Approximate values: calculated results with some random noise added.

Based on approximate HSE06 + SOC, the conduction band offset (GaN relative to In0.3125Ga0.6875N) for the junction between InxGa1−xN (x = 0.3125) and GaN, strained to ZnO (0001) is estimated at 0.71 eV.
Going by approximate HSE06 + SOC, the conduction band offset (Hg0.25Cd0.75S relative to CdS) for the junction between CdS and HgxCd1−xS (x = 0.25), strained to Hg0.25Cd0.75S (110) should be -0.50 eV.
With approximate HSE06 + SOC, the conduction band offset (CdS0.625Te0.375 relative to CdSe) for CdSe/CdS0.625Te0.375 on GaSb(001) is about 0.28 eV.
Here the conduction band offset (In0.3125Al0.6875P0.5625Sb0.4375 relative to InP) for the junction between InP and In0.3125Al0.6875P0.5625Sb0.4375, strained to InP (001) is given by approximate HSE06 + SOC as about 0.58 eV.
As for In0.8125Ga0.1875As0.4375P0.5625/In0.8125Ga0.1875P on InP(001), the conduction band offset (In0.8125Ga0.1875P relative to In0.8125Ga0.1875As0.4375P0.5625) with approximate HSE06 + SOC comes out at about 0.30 eV.
We consider the junction between InxAl1−xAs (x = 0.625) and GaAs1−xSbx (x = 0.625), strained to GaAs0.375Sb0.625 (001), for which the approximate HSE06 + SOC conduction band offset (GaAs0.375Sb0.625 relative to In0.625Al0.375As) is about -0.1 eV.
